formula & space group & theory & result \\
\hline
rhombohedral IrPd$_3$ & R-3m & ML-r2SCAN & abs((N_↑ − N_↓)/(N_↑ + N_↓)) at E$_F$ 9.6 % \\
orthorhombic Bi$_2$MnSnS$_6$ & Pnnm & ML-r²SCAN+rVV10 & elastic stiffness constant C$_{66}$ 23.4 GPa \\
tetragonal LaCo$_2$RuGe & P4/nmm & ML-r2SCAN & bulk modulus B 115 GPa \\
cubic TiRhNiIn & F-43m & ML-r2SCAN & unscreened free-electron (Drude) plasma energy 1.84 eV \\